Surrogate-model predictions

tetragonal MoO2(100)/orthorhombic TiSi(210) interface by ML-r2SCAN+rVV10 => interfacial work of separation 1.9 J/m²
Pm-3m TiRu(110) on I-42d CdSnAs2(110) by ML-r2SCAN+rVV10 (remark: this method failed a lab check: work of separation) => interfacial work of separation 2.59 J/m²
rhombohedral BaSnF6(01-12)/SnSe(111) [Cmcm] interface by ML-r2SCAN+rVV10 => interfacial work of separation 0.31 J/m²
bcc Cr(110)/tetragonal CoGa3(100) interface by ML-r2SCAN+rVV10 => interfacial work of separation 3.14 J/m²
cementite-type Cr3C(001)/trigonal SrZn2As2(10-11) interface by ML-r2SCAN+rVV10 (remark: this method failed a lab check: work of separation) => interfacial work of separation 2.54 J/m²
face-centered cubic Au(111)/orthorhombic BiTi8O7(010) interface by ML-r2SCAN+rVV10 => interfacial work of separation 2.21 J/m²
Imma BaAg2(112) on Im-3m V(100) by ML-r2SCAN+rVV10 => interfacial work of separation 2 J/m²
Pb(111) deposited on ZrN(110) by ML-r2SCAN+rVV10 (remark: this method has passed no lab check, and failed one on pairs that react) => interfacial work of separation 1.77 J/m²
Ni(001) on NiSi(011) (MnP structure) by ML-r2SCAN+rVV10 (remark: this method has passed no lab check, and failed one on pairs that react) => interfacial work of separation 4.07 J/m²
P63/mmc PdTe(10-10) on Fm-3m SrCl2(110) by ML-r2SCAN+rVV10 (remark: this method failed a lab check: work of separation) => interfacial work of separation 0.29 J/m²
body-centered cubic W(110)/orthorhombic FeAl3Si2(110) interface by ML-r2SCAN+rVV10 => interfacial work of separation 4.11 J/m²
cubic ZrC(100)/monoclinic TaSb2(001) interface by ML-r2SCAN+rVV10 => interfacial work of separation 2.92 J/m²
La(111) deposited on Sc2Si2O7(110) by ML-r2SCAN+rVV10 (remark: this method failed a lab check: a work of adhesion's change between two substrates) => interfacial work of separation 1.25 J/m²
cubic La(111)/β-BaO2H2(001) interface by ML-r2SCAN+rVV10 (remark: this method failed a lab check: work of separation) => interfacial work of separation 1.07 J/m²
Pm-3m VIr3(100) on P63/mcm Sc5Ge3(10-10) by ML-r2SCAN+rVV10 => interfacial work of separation 4.88 J/m²
monoclinic TiO(20-1)/hexagonal YCu5(0001) interface by ML-r2SCAN+rVV10 => interfacial work of separation 2.2 J/m²
orthorhombic Ni2Si(101)/fcc Cu(100) interface by ML-r2SCAN+rVV10 => interfacial work of separation 3.56 J/m²
inverse perovskite Ti3AlN(100)/B1 LiF(100) interface by ML-r2SCAN+rVV10 (remark: this method failed a lab check: work of separation) => interfacial work of separation 1.13 J/m²
P63/mmc Zr(0001) on Fm-3m K2Te(111) by ML-r2SCAN+rVV10 (remark: this method failed a lab check: work of separation) => interfacial work of separation 0.73 J/m²
hexagonal MoP(10-10)/orthorhombic CoGe2(110) interface by ML-r2SCAN+rVV10 => interfacial work of separation 2.63 J/m²
Y(0001) deposited on SnO2(100) by ML-r2SCAN+rVV10 (remark: this method failed a lab check: a work of adhesion's change between two substrates) => interfacial work of separation 5.9 J/m²
tetragonal PtS(101)/monoclinic TaON(100) interface by ML-r2SCAN+rVV10 => interfacial work of separation 0.8 J/m²
I4/mcm Ta2Si(101) on I-42m Cu2ZnGeS4(103) by ML-r2SCAN+rVV10 (remark: this method failed a lab check: work of separation) => interfacial work of separation 2.65 J/m²
P-6m2 TaN(10-11) on P213 PdGa(110) by ML-r2SCAN+rVV10 => interfacial work of separation 3.33 J/m²
C15 PrPt2(110)/tetragonal CuAlSe2(110) interface by ML-r2SCAN+rVV10 (remark: this method failed a lab check: work of separation) => interfacial work of separation 1.62 J/m²
hexagonal Pt2Ge(11-21)/hexagonal Pt2B(0001) interface by ML-r2SCAN+rVV10 => interfacial work of separation 3.26 J/m²
hexagonal Sc2O2S(0001)/cuprite Cu2O(111) interface by ML-r2SCAN+rVV10 => interfacial work of separation 1.08 J/m²
cubic CsHgF3(100)/B1 MgO(100) interface by ML-r2SCAN+rVV10 => interfacial work of separation 0.98 J/m²
Ccce AuSn4(110) on Fd-3m LaPt2(111) by ML-r2SCAN+rVV10 => interfacial work of separation 2.39 J/m²
TiAl(101) on Nb2C(0001) (anti-CdI2 structure) by ML-r2SCAN+rVV10 (remark: this method has passed no lab check, and failed one on pairs that react) => interfacial work of separation 4.33 J/m²
hexagonal Pt2Ge(10-10)/scheelite-type CaWO4(112) interface by ML-r2SCAN+rVV10 (remark: this method failed a lab check: work of separation) => interfacial work of separation 0.72 J/m²
cubic YIr2(111)/cementite-type Cr3C(010) interface by ML-r2SCAN+rVV10 => interfacial work of separation 4.82 J/m²